# Properties predicted by machine learning for materials that may not exist (not calculations)

With ML-HSE06, we obtain for orthorhombic CsRbEu2Cl6 (Pmn21) an estimated band gap of 3.3 eV.

With ML-r²SCAN, we obtain for an Er5Ga3/6H-SiC(000-1) stack an interface energy of 1.3 J/m².

Calculations on the (1 0 0) facet of cubic Ge3BP5 (P-43m) with ML-r²SCAN yield a surface energy of 0.7 J/m2.

With ML-r²SCAN+rVV10, we obtain for cubic AlAsTe (P213) a static dielectric constant of 21.

Calculations on orthorhombic PbIBr2 (Pbcn) with ML-HSE06 yield an electronic permittivity of 5.1.

With ML-HSE06, we obtain for La2YScS6 (P21/c) an estimated band gap of 3.1 eV.

With ML-r²SCAN, we obtain for rhombohedral Pt2CuAuZn4 (R-3m) a plasma frequency of 7.7 eV.

Calculations on a-YSmO3 deposited on GaN with ML-r²SCAN with hybrid band edges (remark: a learned potential made the glass; this method failed a lab check; 4f levels left out) yield an electron barrier of 1.3 eV.

Calculations on a Cl-for-F substitution (Cl_F) in hexagonal tungsten bronze-type aluminum trifluoride (in the growth that favours it most) with ML-r²SCAN with HSE06 band edges (remark: further charges may be stable) yield a formation energy with Fermi level in mid gap of 0.8 eV.

Calculations on orthorhombic LaMgB12 (Cmcm) with ML-r²SCAN yield an estimated band gap of 0.0 eV.

With ML-r²SCAN, we obtain for SnCrO4 (C2/c) an electronic permittivity of 5.9.

With ML-HSE06 + SOC, we obtain for the GaAs/InAs0.0625P0.3125Sb0.625 interface on a (110) InP substrate (remark: this method failed a lab check) an electron barrier from the first layer into the second of 0.2 eV.